Neural-network predictions for real and hypothetical materials (not calculations)

We ran ML-r2SCAN on SnN4O12 in P3 and found that its high-frequency relative permittivity is 2.5.
When Ba2BiIn3O8 in R3m is calculated with ML-r2SCAN, the high-frequency relative permittivity is 4.2.
We ran ML-HSE06 on copper niobium sulfide (Cu3NbS4) in P-43m and found that its high-frequency relative permittivity is 5.5.
When LaScCoSbO7 in Pc is calculated with ML-r2SCAN+U and HSE06, the high-frequency relative permittivity is 4.7.
When BiSbSe3 in P2/m is calculated with ML-r2SCAN+rVV10 and PBEsol+U, the high-frequency relative permittivity is 21.
We ran ML-r2SCAN on Ga2TiO5 in Imm2 and found that its high-frequency dielectric constant ε∞ (r2SCAN) is 4.4.
We ran ML-r2SCANh on HfH2S in R3m and found that its high-frequency relative permittivity is 12.
When BaSb2F8 in C2/m is calculated with ML-r2SCAN and r2SCAN+rVV10, the high-frequency relative permittivity is 2.8.
We ran ML-HSE06 on ditantalum pentoxide (Ta2O5) in I4/mmm and found that its high-frequency relative permittivity is 4.2.
We ran ML-HSE06 on gadolinium orthoborate (GdBO3) in Pnma and found that its high-frequency relative permittivity is 3.4.
When ZnTaNbO6 in C2/m is calculated with ML-r2SCAN, the high-frequency dielectric constant ε∞ (r2SCAN) is 4.8.
When ScAl7N8 in Cm is calculated with ML-r2SCANh, the high-frequency relative permittivity is 4.4.
When SnCO3 in P-31m is calculated with ML-r2SCAN, the high-frequency relative permittivity is 3.8.
When Ca4SmO(BiO3)3 in Cm is calculated with ML-r2SCAN, the high-frequency relative permittivity is 4.4.
When Ag2HgThZr4O12 in Immm is calculated with ML-r2SCANh, the high-frequency relative permittivity is 4.8.
When Ba4Zr5Si5N16 in Cc is calculated with ML-HSE06, the high-frequency relative permittivity is 5.6.
We ran ML-r2SCANh on BaCa2In4Ga8O21 in P2_1/m and found that its high-frequency relative permittivity is 3.6.
We ran ML-HSE06 on InTlCl4 in Pnma and found that its high-frequency relative permittivity is 3.3.
We ran ML-r2SCAN on Ca5(NbO4)3Br in P-1 and found that its high-frequency relative permittivity is 3.5.
When CaAsF7 in P2/m is calculated with ML-HSE06, the high-frequency relative permittivity is 2.0.
When Zn7(CN2)6(OH)F in Cm is calculated with ML-r2SCAN, the high-frequency dielectric constant ε∞ (r2SCAN) is 3.3.
When C12H24INaO6 in R-3 is calculated with ML-r2SCAN and r2SCAN+rVV10, the high-frequency relative permittivity is 2.5.
When AuZrF6 in P-1 is calculated with ML-HSE06, the high-frequency relative permittivity is 2.5.
When In3GaP4 in P-43m is calculated with ML-r2SCAN, the high-frequency dielectric constant ε∞ (r2SCAN) is 10.